Learned estimates of DFT results for real and hypothetical materials

ML-r2SCAN gives Na₃LiP₂O₇ (C222₁) a bulk modulus B of 52 GPa.
ML-r2SCAN predicts that Co₇₇B₁₁P₁₂ metallic glass (remark: a learned potential made the glass) has an energy of formation from the elements of -0.05 eV per atom.
ML-HSE06 + SOC predicts that In₀.₅Al₀.₅As₀.₃₁₂₅P₀.₆₈₇₅/Ge (substrate: ZnTe(001)) (remark: this method failed a lab check) has a ΔEv (In₀.₅Al₀.₅As₀.₃₁₂₅P₀.₆₈₇₅ relative to Ge) of -1.03 eV.
ML-r2SCAN+rVV10 gives ZnC₄N₂H₁₆Cl₆ (P2/m) an effective mass (holes) of 4.4 m_e.
ML-HSE06 gives a substitutional Al impurity at the Zr site (AlZr) in CaZr₂O₅ (Pbam) (remark: further charges may be stable) a (0/+) level relative to the valence band maximum of 1.01 eV.
ML-r2SCAN+rVV10 predicts that Pt(001) on C-ended Ti3AlC(001) (antiperovskite structure) (remark: this method failed a lab check) has a reversible work per unit area to separate the interface into two free surfaces of 5.08 J m⁻².
ML-r2SCAN+rVV10 with HSE06 band edges predicts that tetragonal CuAlS₂(110) grown on monoclinic As₂S₃(010) has a ΔEv (CuAlS₂ relative to As₂S₃) of 0.65 eV.
an ML model of a learned potential predicts that amorphous Sb64Sr28Mg8 oxide has a density ρ of 4.44 g cm⁻³.
ML-r2SCAN gives ZnCN₂ (Pbcm) a bulk modulus B of 90 GPa.
ML-r2SCAN predicts that W₄Co₁₅ (P6₃/m) has a shear modulus of 111 GPa.
ML-HSE06 gives Br on S's site in TbSF (P4/nmm) (remark: further charges may be stable; 4f levels left out) a (0/+) level relative to the valence band maximum of 2.15 eV.
ML-r2SCAN+rVV10 gives the (107) face of BaAc₅Te₈ (I-4) a surface formation energy of 0.64 J m⁻².